cubic TaN(100)/tetragonal BaO$_2$(001)
functional: ML-r2SCAN+rVV10
remark: this method failed a lab check
work of separation W$_{sep}$: 3.35 J m⁻²

tetragonal HgCdTe$_2$(001) [zincblende (100)]/tetragonal TeO$_2$(110)
functional: ML-r2SCAN+rVV10
remark: this method failed a lab check
work of separation W$_{sep}$: 0.29 J m⁻²

body-centered tetragonal In(101)/tetragonal CuGaSe$_2$(101)
functional: ML-r2SCAN+rVV10
remark: this method failed a lab check
work of separation W$_{sep}$: 0.72 J m⁻²

cubic CuCl(110)/ferroelectric orthorhombic ZrO$_2$(100)
functional: ML-r2SCAN+rVV10
remark: this method failed a lab check
work of separation W$_{sep}$: 0.68 J m⁻²